Estimated by a model fitted to DFT

corundum (Al2O3), Na on Al's site next to Zr on Al's site
functional: ML-HSE06
remark: shallow levels aren't counted
-1/-2 level relative to the VBM: 7.09 eV

monoclinic Ga2O3, complex of In replacing a Ga atom and a Cl_i interstitial
functional: ML-predicted HSE06
remark: shallow levels aren't counted
ε(0/-1) − E_V: 3.5 eV

BN (F-43m), I migration by the interstitial mechanism, zinc-blende, charge -1
functional: ML-predicted r2SCAN
migration energy: 2.74 eV

baddeleyite-type HfO2, nearest-neighbor pair of Sn at a Hf site and Lu replacing a Hf atom
functional: estimated HSE06
binding energy (positive if they attract) (Fermi level at the host's own trapped hole's level): 0.11 eV

ZB InP, Be on In's site next to Ca on In's site
functional: surrogate HSE06
remark: shallow levels aren't counted
transition level for 0/-2 relative to the VBM: 0.24 eV

zinc-blende SiGe, substitutional Zn on the Si sublattice beside Sb substituting for Si, an ordered alloy
functional: estimated HSE06
remark: shallow levels aren't counted
transition level above valence band (0/-1): 0.12 eV

Si-I, one Mn atom in an interstitial position adjacent to Sn at a site normally held by Si
functional: ML-predicted HSE06
binding energy (Fermi level at the conduction band's bottom): 0.1 eV

monoclinic ZrO2, one Nb atom in place of a host Zr atom adjacent to the Ni interstitial
functional: estimated HSE06
binding energy (positive if they attract) (between neutral defects): 0.38 eV